ML estimates:

compound & symmetry & system & functional & remark & formation energy with Fermi level in mid gap [eV] \\
\hline
Ag2BeGeS4 & I-4 & Li on Be's site, in the growth that favours it most & ML-r²SCAN with HSE06 band edges & further charges may be stable & -0.03 \\